Surrogate-model predictions

Compound; Symmetry; System; Theory; Migration barrier [eV]
yttrium fluoride; Pnma, orthorhombic; N_i migration, orthorhombic, singly negative; ML-DFT-r2SCAN; 0.77